Estimates from a network trained on simulations for real and hypothetical materials (not calculations)

Within ML-r²SCAN+rVV10 with HSE06 band edges, the TaC (100)/monolayer PbI2 contact (remark: this method failed a lab check) is found to have a Φ_Bn of -0.5 eV. NbPO5 (P212121) was studied in ML-DFT (r2SCAN), where its orientation-averaged linear expansion coefficient α(300 K) equals 5 ×10⁻⁶ K⁻¹. Within ML-r²SCAN+U, BaNbV2O8 (P-3m1) is found to have a formation energy of -2.8 eV per atom. a-Sn0.44Zn0.3Ge0.21In0.05O1.675 was studied in ML-r²SCAN+rVV10 (remark: a learned potential made the glass), where its mass density equals 5.9 g/cm3. a-Mo0.07As0.13Te0.58S0.22 was studied in an ML model of a learned potential, where its mass density equals 4.9 g/cm3. Within ML-r²SCAN+U+rVV10, ZrTi2O5 (C2/c) is found to have a hole mass of 7 mₑ. AgMg(110) on YSi(010) (CrB structure) was studied in ML-r²SCAN+rVV10 (remark: this method failed a lab check), where its W_sep equals 1.6 J/m2. Within ML-DFT (r2SCAN), NbS in contact with ZnS (001) is found to have a specific interface energy γ_i of 0.3 J/m2. the BaZrO3/AgTaO3 interface (substrate: LaAl0.5Y0.5O3(001)) was studied in an ML model of a dielectric-dependent hybrid+SOC (remark: this method failed a lab check), where its conduction band step from the first layer to the second layer equals -1.1 eV. Within ML-DFT (r2SCAN), K2NaBrF6 (I4/mmm) is found to have a formation energy of -2.2 eV per atom. the VB (111) [Cmcm]/CaTe (100) [Fm-3m] interface was studied in ML-r²SCAN+rVV10 with HSE06 band edges (remark: this method failed a lab check), where its Φ_Bn equals 0.7 eV. the Y8Ge4Se3S3O14(10-10) surface (P63mc) (from the bulk band edges) was studied in ML-DFT (r2SCAN), where its IP equals 5.3 eV.